Values estimated by a neural network for materials that may not exist (not simulated directly):

ML-r²SCAN run on Ba9As2S6 in Cmcm, (001) surface finished: surface formation energy = 0.46 J/m^2
ML-r2SCAN+rVV10 run on InP(110)/WSe₂(0001) stack (remark: this method failed a lab check) finished: W_sep = 0.27 J/m^2
ML-r²SCAN run on amorphous H28B34Co12N26 at 2.721 g/cm³ (remark: a learned potential made the glass) finished: static dielectric constant ε_0 = 10.0
ML-HSE06 run on Ba₂ZnC₆O₆N₆ in R3̄ finished: ion-clamped dielectric constant = 3.25
ML-HSE06 run on Bi₃O₄I in Pna2₁ finished: estimated VBM–CBM gap = 3.30 eV
ML-HSE06+D3 run on CdGeI₄ in R3̄m finished: estimated VBM–CBM gap = 2.65 eV
ML-r2SCAN+rVV10 run on Na(110)/InP(110) stack (remark: this method failed a lab check) finished: W_sep = 0.97 J/m^2
ML-r2SCAN+rVV10 run on single-layer GaTe in contact with 1T-TaSe₂ finished: unrelaxed work of adhesion = 0.26 J/m^2
ML-r²SCAN run on Br-doped Ag at 600 K finished: segregation free energy at grain boundaries (ΔF_seg) = -0.53 eV
ML-r²SCAN run on PtPdAu₂ in Pmmn finished: plasma frequency = 5.40 eV
ML-r²SCAN run on Ba2Sr2LaZr3O12 in R3m finished: estimated VBM–CBM gap = 0.00 eV
ML-PBEsol run on Cu₅Ni₅Ag₆ in Cm, (112̄) surface finished: surface formation energy = 1.45 J/m^2